Estimates, from a fitted model

# ML-estimated thermal conductivity [W/(m K)]
Sm2Hf2O7 | 1.96
RbOs2Sb2 | 7.6
Sr4Ge2O7(OH)2 | 2.19
BaCo2P1.6V0.4O9H2 | 2.04
NaZnBi3F12 | 0.76
Ba0.78Sr0.22F2 | 3.15
barium magnesium orthosilicate | 2.15
Ca10LaB4In3O22 | 1.99
Ca10As6SeO24 | 2.04
Zn0.88Mg0.12O | 13.7
Na2ZrTeS6 | 1.17
Er2O2(SO4) | 3.50
Sr2NiP2 | 11.9
cubic N0.8C0.2 (Fd-3m) | 7.7
Cu3NbS3.84Se0.16 | 3.59
LuAsSe2O | 1.64